Estimated by a model fitted to DFT

film of V3Sb(110) [Pm-3n] on Dy(10-11) [P6_3/mmc] by surrogate r²SCAN+rVV10 => ideal work of separation 3.35 J/m^2